Calculated results with some random noise added

4H-silicon carbide (space group P63mc), Al(Si)–Be(Si) pair by approximate hybrid DFT (HSE06) → (2-/3-) defect level above the top of the valence band 2.45 eV
bixbyite yttrium oxide, As interstitial migration, charge state -1 by approximate DFT (r2SCAN) → 3D migration barrier 1.13 eV